crystal, functional, remark, electron barrier [eV]
ErZn12 on diamond(110), ML-r2SCAN with HSE06 band edges, this method failed a lab check; 4f levels left out, 4.2
PtSi on O-terminated diamond(110), ML-r2SCAN with HSE06 band edges, this method failed a lab check, 3.3
interface between Ta2Ni and α-Ga2O3(11-20), ML-r2SCAN with HSE06 band edges, this method failed a lab check, 0.2
interface between Ca5Sb3 and Ga2AsP(001), ML-r2SCAN with HSE06 band edges, this method failed a lab check, 0.8
interface between rhenium diboride and CdZnTe2(110), ML-r2SCAN with HSE06 band edges, this method failed a lab check, 0.4
interface between yttrium monoselenide and c-BN(001), ML-r2SCAN with HSE06 band edges, this method failed a lab check, 3.3
interface between Y3Ge5 and H-terminated diamond(111), ML-r2SCAN with HSE06 band edges, this method failed a lab check, 4.1
interface between Sc2Sb and silicon(111), ML-r2SCAN with HSE06 band edges, this method failed a lab check, 0.2
interface between Hf3Si2 and boron phosphide (001), ML-r2SCAN with HSE06 band edges, this method failed a lab check, 0.9
IrTe2 on Si(110), ML-r2SCAN with HSE06 band edges, this method failed a lab check, 0.6
interface between ScGa and silicon(110), ML-r2SCAN with HSE06 band edges, this method failed a lab check, 0.3
NiAl on CdS(000-1), ML-r2SCAN with HSE06 band edges, this method failed a lab check, 0.3
interface between YAu and aluminum arsenide (001), ML-r2SCAN with HSE06 band edges, this method failed a lab check, 0.4
interface between Ti2AlC and boron arsenide (001), ML-r2SCAN with HSE06 band edges, this method failed a lab check, 1.0
interface between nickel diarsenide and germanium(111), ML-r2SCAN with HSE06 band edges, this method failed a lab check, 0.6
LaSe on 4H-SiC(0001), ML-r2SCAN with HSE06 band edges, this method failed a lab check, 0.9
interface between yttrium dihydride and AlGaN2(0001), ML-r2SCAN with HSE06 band edges, this method failed a lab check, 0.8
interface between Y2Au and aluminum nitride (0001), ML-r2SCAN with HSE06 band edges, this method failed a lab check, 2.5
interface between ZrNi and gallium antimonide (100), ML-r2SCAN with HSE06 band edges, this method failed a lab check, 0.3
ScCu2Ga on AlGaN2(0001), ML-r2SCAN with HSE06 band edges, this method failed a lab check, 1.7
interface between HfRh and gallium nitride (000-1), ML-r2SCAN with HSE06 band edges, this method failed a lab check, 0.8
interface between MgIn and F-terminated diamond(110), ML-r2SCAN with HSE06 band edges, this method failed a lab check, 0.6
Rh2Ge on Cd2SeTe(001), ML-r2SCAN with HSE06 band edges, this method failed a lab check, 0.2
interface between Er5Si3 and cadmium sulfide (0001), ML-r2SCAN with HSE06 band edges, this method failed a lab check; 4f levels left out, -0.4
interface between HfNi2Ga and InAlAs2(110), ML-r2SCAN with HSE06 band edges, this method failed a lab check, 0.4
interface between zirconium disilicide and zinc oxide (10-10), ML-r2SCAN with HSE06 band edges, this method failed a lab check, -0.3
interface between tungsten diboride and aluminum phosphide (001), ML-r2SCAN with HSE06 band edges, this method failed a lab check, 0.6
interface between lanthanum monotelluride and β-Ga2O3(001), ML-r2SCAN with HSE06 band edges, this method failed a lab check, -0.1
interface between RhBi and gallium arsenide (100), ML-r2SCAN with HSE06 band edges, this method failed a lab check, 0.8
interface between Pd5B2 and zinc selenide (001), ML-r2SCAN with HSE06 band edges, this method failed a lab check, 1.1
interface between Pt2Ge and AlGaN2(10-10), ML-r2SCAN with HSE06 band edges, this method failed a lab check, 1.9
interface between Lu3Si5 and O-terminated diamond(100), ML-r2SCAN with HSE06 band edges, this method failed a lab check, 3.2